Estimates, from a fitted model

# ML-estimated fundamental band gap [electronvolts]; ML-estimated total thermal conductivity [W m⁻¹ K⁻¹]
B2PdS3F2 = 2.1, 8.5
SnZr0.7Ti0.3Se3 (Pnma, no. 62) = 0.8, 0.82
Pb2AgCl5 (C2/c, no. 15) = 3.4, 0.355
W2Cs3BrO7 = 4.4, 0.92
FeTeAs = 0.28, 6.9
La4SnO7 = 3.5, 1.72
CuZn2AlTe2.28S1.72 (I-42m) = 2.3, 2.53
LiGa0.75Al0.25O2 = 5.8, 8.4